ML estimates:

Calculations on the Tl(0001)–MoSSe monolayer (S side down) interface with ML-r²SCAN+rVV10 yield an unrelaxed W_sep of 0.53 J/m2.

With ML-r²SCAN, without spin-orbit coupling, over all directions, we obtain for OsP12O20 in I23, cubic an electron effective mass m* of 6.5 mₑ.

Calculations on GaAuCaSr in Amm2, orthorhombic with ML-r2SCAN meta-GGA yield a modulus of elasticity in shear of 14.0 GPa.

Calculations on glassy Zr-Al-Te-Y-O (cation ratio Zr:Al:Te:Y = 58:25:10:7) with ML-r²SCAN+rVV10 (remark: a learned potential made the glass) yield a modulus of elasticity of 126 GPa.

With ML-r²SCAN+rVV10 with HSE06 band edges, we obtain for a cubic CoSi2(110)/orthorhombic CaZrO3(010) Schottky contact (remark: this method failed a lab check) an n-type SBH of 2.00 eV.

With ML-r²SCAN+rVV10, we obtain for ScY7Ca4Se16 in Pmc2_1, orthorhombic a valence-band hole effective mass of 0.77 mₑ.

Calculations on the (10-1) surface of LiHgZn3InS6 in P1 with ML-r2SCAN meta-GGA yield a γ_surf of 0.47 J/m2.

With ML-r²SCAN+rVV10, we obtain for amorphous Ag15Sb7Pb78 (remark: a learned potential made the glass) a modulus of elasticity of 30.3 GPa.

Calculations on amorphous As15Ga19Te41S25 with ML-r²SCAN+D3 (remark: a learned potential made the glass) yield an E_form of -0.22 eV atom⁻¹.

With ML-HSE06 hybrid DFT, we obtain for BN3O6 in P2_1, monoclinic a predicted band gap of 3.98 eV.

With ML-r²SCAN with HSE06 band edges, we obtain for Pt_i in PtSe in P4_2/mmc, tetragonal (in the growth that favours it most) (remark: further charges may be stable) a formation energy ΔE_f with the Fermi level at the center of the bandgap of 2.68 eV.

With ML-r2SCAN meta-GGA, we obtain for the CuSe2(120) surface in Pnnm, orthorhombic a vacuum work function of 5.27 eV.

With ML-r2SCAN meta-GGA, we obtain for the TaBa3As3O(121) surface in Pnma, orthorhombic a VBM depth below vacuum of 3.41 eV.

With ML-r2SCAN meta-GGA, we obtain for Nb10V5H3C12 in R3 an electrical resistivity at 300 K of 55 μΩ cm.

Calculations on Rh4IrMo2V5Ta in P4/mmm, tetragonal with ML-r2SCAN meta-GGA yield a modulus of elasticity in shear of 104 GPa.

With ML-r2SCAN meta-GGA, we obtain for V_Pt^{×} in PtYCaGe2 in C2/m, monoclinic (Pt-rich) a formation energy E_f of 2.58 eV.

With ML-r2SCAN meta-GGA, we obtain for Na in Al at 750 K a free energy change per solute atom on segregation from the bulk to grain boundaries of -0.77 eV.

With ML-HSE06 + SOC, we obtain for an InxGa1−xAs (x = 0.125)/In0.125Al0.3125Ga0.5625As0.875Sb0.125 heterostructure on GaAs(001) (remark: this method failed a lab check) a conduction band offset ΔE_c (positive if lower in the first layer) of 0.32 eV.

With ML-HSE06 hybrid DFT, we obtain for glassy germanium-silicon-selenium (34 at.% Ge, 5 at.% Si and 61 at.% Se) (remark: a learned potential made the glass) a predicted band gap excluding tail states of 2.15 eV.

Calculations on Rb2GeBr4 in P2_1/m, monoclinic with ML-HSE06 hybrid DFT yield a predicted band gap of 4.13 eV.

Calculations on an InxGa1−xP (x = 0.3125)/ZnSe heterostructure on InP(001) with ML-HSE06 + SOC (remark: this method failed a lab check) yield a valence band offset ΔE_v (positive if lower in the second layer) of 0.49 eV.

With ML-r²SCAN with hybrid band edges, we obtain for an amorphous As0.8Sc0.2O2.3/GaP stack (remark: a learned potential made the glass; this method failed a lab check) a conduction band offset (insulator relative to the semiconductor) of 0.96 eV.

With ML-HSE06 hybrid DFT, we obtain for Zr8Bi2S in C2/m a predicted band gap of 0.00 eV.

With ML-r²SCAN+rVV10, we obtain for SmAgTe2 in P3m1 (remark: 4f levels left out) a predicted band gap of 1.34 eV.

Calculations on amorphous Si79C8H9N4 at 2.350 g/cm³ with ML-r²SCAN+rVV10 (remark: a learned potential made the glass) yield an E_form of 0.18 eV atom⁻¹.

Calculations on the HgSiN(01-13) surface in P-3m1, trigonal with ML-RPBE yield a RPBE adsorption energy of N of 1.62 eV.

With ML-r²SCAN+rVV10, we obtain for Li15H10MnO7 in C2/c, monoclinic an electron effective mass m* of 10.0 mₑ.

With ML-r2SCAN meta-GGA, we obtain for TaTi2B4 in Immm, orthorhombic a modulus of elasticity in shear of 236 GPa.

Calculations on SnPd2Ba2 in Fdd2, orthorhombic with ML-r²SCAN+rVV10 yield a modulus of elasticity in shear of 18.1 GPa.

Calculations on the MgK2Ge2O6(110) surface in C222_1, orthorhombic with ML-r2SCAN meta-GGA yield a VBM depth below vacuum of 5.19 eV.

With ML-r2SCAN meta-GGA, we obtain for ZrGa on a c-BN(001) substrate an interfacial energy per unit area (γ_int) of 3.39 J/m2.

Calculations on AlSCl in C2/m, monoclinic with ML-r²SCAN+rVV10 yield a formation enthalpy of -1.52 eV atom⁻¹.